Properties predicted by machine learning (not calculations)

crystal	space group	case	functional	remark	result
CaSeS4 (112) surface	Cmcm	from the bulk band edges	ML-r2SCAN+U	-	VBM depth below vacuum 5.88 eV
CoAl3O4F4	P-1	-	ML-HSE06	-	predicted band gap 3.68 eV
monolayer HfSe2 on ZrN(100)	-	-	ML-r2SCAN+rVV10	-	unrelaxed separation energy per unit area 1.46 J/m^2
Cu2C3Se2	P21/m	-	ML-HSE06	-	predicted band gap 0.00 eV
C19H11NO2RuS	Pm	-	ML-r2SCANh	-	formation energy per atom -0.03 eV per atom
Imma MgB7 (010)/F-43m LuNiSb (110) heterojunction	-	-	ML-r2SCAN+rVV10 with HSE06 band edges	-	valence-band offset (film minus the substrate) -1.07 eV
Na2Zn3S4	Ibam	Ge replacing Zn (Ge_Zn)	an ML model of the study of a defect (r2SCAN, against HSE06's band edges)	further charges may be stable	defect formation energy at mid-gap under the most favorable growth conditions 1.07 eV
Cs2Cu4I3Br3	Cmcm	(112) surface	ML-r2SCAN+rVV10	-	surface energy per unit area 0.21 J/m^2
BaPd2Se3	P41212	Se on Ba's site	ML-HSE06	further charges may be stable	(1+/0) CTL above the VBM 0.19 eV
CsScP2S7	C2	-	ML-r2SCAN+rVV10	-	conduction-band effective mass 1.29 m0
Ni2In on a CdTe (001) substrate	-	-	ML-r²SCAN	-	interfacial energy γ 0.39 J/m^2
Fm-3m MgS (100)/I4/m Ti5Te4 (110)	-	-	ML-r2SCAN+rVV10	this method failed a lab check	work of separation 0.46 J/m^2
AgAlGeTe4	R-3	-	ML-DD-RSH-CAM with spin-orbit coupling	-	predicted band gap 1.25 eV
Fm-3m MgSe (100)/P63/mmc CaIn2P2 (10-10) heterojunction	-	-	ML-r2SCAN+rVV10 with HSE06 band edges	-	valence-band offset (film minus the substrate) -2.53 eV
Ba6Ra3Nb2Fe4O21	C2/m	-	ML-r²SCAN	-	bulk modulus B_0 125 GPa
Si12H16SbN6O2P2	P-1	-	ML-r2SCAN+rVV10	-	conduction-band effective mass 2.77 m0
amorphous aluminum yttrium hafnium oxide (Y/(Al+Y+Hf) = 0.3, Hf/(Al+Y+Hf) = 0.14)	-	-	ML-r2SCAN with HSE06's shift	a learned potential made the glass; this method failed a lab check	predicted Tauc band gap 5.82 eV
amorphous zirconium hafnium aluminum oxide (Hf/(Zr+Hf+Al) = 0.31, Al/(Zr+Hf+Al) = 0.07)	-	-	ML-r2SCAN+rVV10	a learned potential made the glass	tensile modulus 143 GPa
Ba2TmNbO6	Fm-3m	W replacing Nb (W_Nb)	ML-HSE06	further charges may be stable; 4f levels left out	(1+/0) CTL above the VBM 3.67 eV
Be3SiP2Po2	P-4m2	temperature: 300	ML-r2SCAN+rVV10	-	average LTC at 300 K excluding isotope scattering, from r2SCAN Boltzmann transport calculations 46 W/m·K
BaZnSiS4	Fdd2	Si-on-Zn antisite (Si_Zn), in the growth regime where the defect forms most readily	ML-r2SCAN+rVV10 with HSE06 band edges	further charges may be stable	defect formation enthalpy with the Fermi energy at midgap 1.35 eV
BeZn2P2 (001) surface	P42/nmc	-	ML-r²SCAN	-	surface energy per unit area 0.54 J/m^2
interface of K0.5Ag0.5TaO3 with KTa0.25Nb0.75O3 (substrate: Ba0.5Pb0.5Hf0.75Ge0.25O3(001))	-	-	an ML model of a dielectric-dependent hybrid + spin-orbit coupling	this method failed a lab check	valence-band offset (first layer minus the second layer) 0.01 eV
SrBeF4 (010) surface	P21/c	-	ML-r²SCAN	-	VBM depth below vacuum 8.98 eV
Zr2Co2Ag3Pt2Au3	Pmm2	-	ML-r²SCAN	-	electron-phonon resistivity at 300 K 26.8 micro-ohm cm
MgAg4Ga (102) surface	P4/mmm	-	ML-r²SCAN	-	surface energy per unit area 0.86 J/m^2
Mg3Hf2O7	I4/mmm	-	ML-r²SCAN	-	bulk modulus B_0 170 GPa
Ni7SnP2	I4/mmm	-	ML-r²SCAN	-	predicted band gap 0.00 eV
a-S-Sb-Ge (25 at.% Sb and 23 at.% Ge, balance S)	-	-	ML-r2SCAN+D3	a learned potential made the glass	formation energy per atom -0.17 eV per atom
SrNi3Rh2Se6F2	Cmce	-	ML-r²SCAN	-	hole effective mass 1.39 m0
HfFePd6 (10-10) surface	P63/mmc	-	ML-PBEsol	-	workfunction 4.73 eV
Y8Mg3Cd6Cu2Au9	I4/mmm	-	ML-r²SCAN	-	predicted band gap 0.00 eV